melt-quenched amorphous Hf₀.₈₁Ti₀.₁₉Ox by ML-DFT (r2SCAN) (remark: a learned potential made the glass) -> zero-frequency dielectric constant 20.8
melt-quenched amorphous Se₀.₄₈S₀.₄₅Ge₀.₀₇ by ML-DFT (r2SCAN) (remark: a learned potential made the glass) -> zero-frequency dielectric constant 6.16
amorphous Al60Si22Hf18 oxynitride with 6% N by ML-DFT (r2SCAN) (remark: a learned potential made the glass) -> zero-frequency dielectric constant 9.3
melt-quenched amorphous Zn₀.₆₅Sn₀.₂₅W₀.₁O₁.₄₅ by ML-DFT (r2SCAN) (remark: a learned potential made the glass) -> zero-frequency dielectric constant 15.0